Neural-network predictions for possibly hypothetical materials:

* Zn₂SnGeAs₄(110) slab (I4̄, no. 82): an ML model of the study of adsorption in HSE06 (starting from r²SCAN+rVV10's structures) E_ads(H) from HSE06 -0.16 eV
* Ti₃WZn₂(001) slab (P4/mmm, no. 123): ML-RPBE N adsorption energy (RPBE) -2.88 eV
* CeLu6PuCo4 (P-3m1), (10-13) surface: ML-RPBE N adsorption energy (RPBE) -2.18 eV
* SrAl₂Te₂Se₂(011) slab (Cccm, no. 66): an ML model of the study of adsorption in HSE06+D4 (starting from r²SCAN+rVV10's structures) energy change on oxygen adsorption using the HSE06 hybrid functional with Grimme's D4 dispersion 0.66 eV
* NaMg₄CrF₁₂(001) slab (P2₁2₁2, no. 18): an ML model of the study of adsorption in HSE06+D4 (starting from r²SCAN's structures) energy change on hydrogen adsorption using the HSE06 hybrid functional with Grimme's D4 dispersion 0.10 eV
* bismuth bromide (BiBr₃) (R3̄c, no. 167), (101̄4) face: ML-RPBE H adsorption energy (RPBE) 1.16 eV
* ordered FeGa₀.₂Al₀.₈(001) slab (P4/mmm, no. 123): ML-RPBE RPBE adsorption energy of COOH -0.92 eV
* Y₃Au₄Ga₇(123) slab (Immm, no. 71): ML-r²SCAN adsorption energy E_ads of N at the r2SCAN level -0.70 eV
* Hf₂ScN(103) slab (Immm, no. 71): ML-r²SCAN DFT-r2SCAN CH₃ adsorption energy -0.41 eV
* Mg₂GeSiAs₄(101) slab (I4̄, no. 82): ML-RPBE O adsorption energy (RPBE) -0.32 eV
* Zr₈OsAu₈Sn₁₀(100) slab (I4̄m2, no. 119): ML-RPBE H adsorption energy (RPBE) -0.39 eV
* Fe₂Ni₃Sb(101̄1) slab (P3̄m1, no. 164): ML-r²SCAN DFT-r2SCAN NH₃ adsorption energy -0.86 eV
* Ge₃Ir₁₃(111) slab (Amm2, no. 38): ML-r²SCAN adsorption energy E_ads of F at the r2SCAN level -0.09 eV
* Ag₃CdIn(001) slab (P2₁/m, no. 11): an ML model of the study of adsorption in HSE06+D4 (starting from r²SCAN's structures) energy change on fluorine adsorption using the HSE06 hybrid functional with Grimme's D4 dispersion -0.16 eV
* CaWB₄(112̄1) slab (P6/mmm, no. 191): ML-r²SCAN adsorption energy E_ads of H at the r2SCAN level -1.21 eV
* SrY₂Se₃(011̄1) slab (P3̄m1, no. 164): ML-RPBE N adsorption energy (RPBE) 0.40 eV
* ordered Zr₀.₅Ti₀.₅As(101̄2) slab (P3̄m1, no. 164): ML-r²SCAN DFT-r2SCAN CO adsorption energy -1.59 eV
* SrCaHN (R-3m), (01-12) surface: ML-RPBE H adsorption energy (RPBE) -0.47 eV
* Tb₂FeGa₈(101) slab (P4/mmm, no. 123): ML-RPBE RPBE adsorption energy of CH₃ 0.65 eV
* YMg₃Ni₄(102) slab (P4/mmm, no. 123): ML-BEEF-vdW, on RPBE's structures adsorption energy ΔE_H calculated with the BEEF-vdW functional -0.69 eV
* MnVNi₄(101̄2) slab (P6/mmm, no. 191): an ML model of the study of adsorption in HSE06+D4 (starting from r²SCAN's structures) energy change on hydrogen adsorption using the HSE06 hybrid functional with Grimme's D4 dispersion -0.95 eV
* Ba₃Ni₄BiTeSe₃(100) slab (P4mm, no. 99): ML-RPBE H adsorption energy (RPBE) -0.12 eV
* CoZn₅GaAl(112) slab (P4/mmm, no. 123): an ML model of the study of adsorption in HSE06 (starting from r²SCAN's structures) E_ads(H) from HSE06 -0.33 eV
* CdBeSe₂(001) slab (P4̄m2, no. 115): an ML model of the study of adsorption in HSE06+D4 (starting from r²SCAN+rVV10's structures) CO adsorption energy (HSE06+D4) -0.35 eV
* MnGeS3 (P21/c), (10-1) surface: ML-BEEF-vdW, on RPBE's structures adsorption energy ΔE_H calculated with the BEEF-vdW functional 0.65 eV
* Sc₅MgBi₃(101̄0) slab (P6₃/mcm, no. 193): an ML model of the study of adsorption in HSE06 (starting from r²SCAN's structures) adsorption energy E_ads of OH calculated with the HSE06 hybrid functional -2.48 eV
* Rh₄InTa(120) slab (Pmn2₁, no. 31): an ML model of the study of adsorption in HSE06+D4 (starting from r²SCAN's structures) energy change on fluorine adsorption using the HSE06 hybrid functional with Grimme's D4 dispersion -1.34 eV
* Ni₃Rh₂(105) slab (P4/mmm, no. 123): ML-r²SCAN adsorption energy E_ads of F at the r2SCAN level -0.48 eV
* HfTi3Mn4 (P4/mmm), (111) surface: ML-RPBE Cl adsorption energy (RPBE) -2.22 eV
* InCuSe (R-3m), (0001) surface: an ML model of the study of adsorption in HSE06 (starting from r²SCAN+rVV10's structures) E_ads(O) from HSE06 2.20 eV
* SrPd5 (P6/mmm), (10-10) surface: ML-r²SCAN adsorption energy E_ads of N at the r2SCAN level 0.43 eV
* Sc3ThC4 (Pm-3m), (100) surface: ML-RPBE H adsorption energy (RPBE) -1.07 eV